Properties predicted by machine learning for known or invented materials.

Q: What does ML-r2SCAN+U shifted to the HSE06 gap give for Pu2Hf2MnF18 [P-31m]?
A: The refractive index n (λ = 589 nm) is 1.52.

Task: estimate the ML-r2SCAN shifted to the HSE06 gap result for Sr10Ca5Ga18O42 [Cmc21].
Answer: refractive index n (λ = 589 nm) 1.76

Task: estimate the ML-r2SCAN shifted to the HSE06 gap+SOC result for SrLa5Mg6CuN10 [P-1].
Answer: refractive index n (λ = 589 nm) 3.03

Task: estimate the ML-r2SCAN shifted to the HSE06 gap result for TlSeF₆ [R-3m].
Answer: refractive index n (λ = 589 nm) 1.75

Task: estimate the ML-r2SCAN shifted to the HSE06 gap result for Ba3Te3PdRu2O18 [Imma].
Answer: refractive index n (λ = 589 nm) 2.44

Task: estimate the ML-r2SCAN+rVV10 shifted to the HSE06 gap result for K₂Pb₂SnSe₆ [C2/m].
Answer: refractive index n (λ = 589 nm) 3.23

Task: estimate the ML-r2SCAN+rVV10 shifted to the HSE06 gap result for Ag₂CdSiTe₄ [R3m].
Answer: refractive index n (λ = 589 nm) 3.12

Task: estimate the ML-r2SCAN+U shifted to the HSE06 gap result for BaCrScO₆ [P312].
Answer: refractive index n (λ = 589 nm) 2.76